Estimates from a network trained on simulations.

Calculations on amorphous Si–Sc–Al–O–N (30.4 at.% Si, 3.7 at.% Sc, 2.6 at.% Al, 50.1 at.% O and 13.3 at.% N) with ML-r²SCAN (remark: a learned potential made the glass) yield an estimated gap with tail states of 3.44 eV. Calculations on ErAl3As4 (space group Cm) with ML-r²SCAN yield a conduction-band effective mass of 0.43 mₑ. Calculations on Li1 N3 Si2 (space group Pbcn, no. 60) with ML-GW (G0W0@r2SCAN) yield an estimated VBM–CBM gap of 7.18 eV. Calculations on CaSiS3 (space group C2/c) with ML-r2SCAN and r2SCAN+rVV10 yield an ε_s of 10.0. Calculations on H11 N3 O19 (space group P-1, no. 2) with ML-HSE yield an estimated VBM–CBM gap of 4.99 eV. With ML-r²SCAN, we obtain for amorphous Si–Al–Ti–Sc–O–N (24.1 at.% Si, 10 at.% Al, 2.7 at.% Ti, 1.5 at.% Sc, 43.2 at.% O and 18.5 at.% N) (remark: a learned potential made the glass) an energy of formation of -2.37 eV atom⁻¹. With ML-r2SCAN+rVV10, we obtain for amorphous Al–O–N (41.4 at.% Al, 51.6 at.% O and 7 at.% N) (remark: a learned potential made the glass) a gravimetric density of 3.15 g/cm^3. Calculations on the (11-20) surface of Y3Au5 (space group P-62m) with ML-r²SCAN yield a WF of 3.77 eV.